crystal & space group & theory & bulk modulus [GPa] \\
\hline
orthorhombic PbTiO$_3$ & Amm2 & ML-r²SCAN & 93 \\
WGa$_2$Ho$_3$NaO$_{11}$ & C2/c, #15 & ML-r²SCAN & 157 \\
KBaNb2O6 & Fm-3m & ML-r²SCAN & 193 \\
tetragonal Sr$_2$Fe$_2$Ge$_2$O & I4/mmm & ML-r²SCAN & 67 \\
orthorhombic CuWO$_3$ & Cmmm & ML-r²SCAN & 157 \\
Er2OsPt & P4/mmm & ML-r²SCAN & 140 \\
orthorhombic NbAl$_6$V$_4$GaCu$_3$ & Cmmm & ML-r²SCAN & 139 \\
Sr3N2 & C2/m & ML-r2SCAN+rVV10 & 52 \\
orthorhombic BaPd$_2$Si$_2$ & Cmcm & ML-r²SCAN & 65 \\
orthorhombic Nb$_2$AlSi$_2$Pt & Pnma & ML-r2SCAN+rVV10 & 195 \\
triclinic Sn(IO$_3$)$_4$ & P$\bar{1}$ & ML-r2SCAN+rVV10 & 37.6 \\
orthorhombic Y$_2$PdCaSi$_4$ & Amm2 & ML-r²SCAN & 93 \\